Formula; Symmetry; Theory; Mean interband ε2 from 800 to 2500 nm
Mo3Rh2Ir3; Immm, orthorhombic; ML-r²SCAN; 71.4
ScPd2CoGa2; P-3m1, trigonal; ML-r²SCAN; 36.7